Estimated by a model fitted to DFT

| compound | method | remark | work of separation per unit area [J/m^2] |
|---|---|---|---|
| film of Pt₂Si (100) on RuP₂ (010) | ML-r²SCAN+rVV10 | this method failed a lab check: work of separation | 2.44 |
| film of Cu₃Ge (100) on Cr₃C (010) | ML-r²SCAN+rVV10 | - | 4.43 |
| film of Pt₃Si (101̄) on SrHg (110) | ML-r²SCAN+rVV10 | - | 2.45 |
| film of Pt (110) on HgIn (101̄4) | ML-r²SCAN+rVV10 | - | 3.36 |
| film of FeRh (110) on cubic ZrO₂ (111) | ML-r²SCAN+rVV10 | this method failed a lab check: work of separation | 1.43 |
| film of RuO₂ (110) on LuMg (110) | ML-r²SCAN+rVV10 | - | 5.38 |
| film of ZrTe₅ (010) on PbI₂ (0001) | ML-r²SCAN+rVV10 | this method failed a lab check: work of separation | 0.18 |
| film of tetragonal YSi₂ (001) on W₂B (001) | ML-r²SCAN+rVV10 | - | 5.51 |
| film of HfIr₃ (100) on FeSi (100) | ML-r²SCAN+rVV10 | this method failed a lab check: work of separation | 5.2 |
| Fm-3m Fe3Al(100) on Fd-3m LaNi2(100) | ML-r²SCAN+rVV10 | - | 3.17 |
| film of MnIr (110) on SrBr₂ (001) | ML-r²SCAN+rVV10 | this method failed a lab check: work of separation | 0.83 |
| film of NbGa₃ (101) on CuAu₃ (111) | ML-r²SCAN+rVV10 | - | 2.67 |
| film of TiSi₂ (010) [Cmcm] on In₂Ge₂O₇ (010) | ML-r²SCAN+rVV10 | this method failed a lab check: work of separation | 2.51 |
| Fm-3m Cu(111) on Cc Cu2SiS3(010) | ML-r²SCAN+rVV10 | this method failed a lab check: work of separation | 1.42 |
| film of Zr₃GeO₈ (101) on Ag₂GeS₃ (100) | ML-r²SCAN+rVV10 | - | 0.75 |
| film of ThRh₃ (110) on rhombohedral Al₂O₃ (0001) | ML-r²SCAN+rVV10 | this method failed a lab check: work of separation | 2.24 |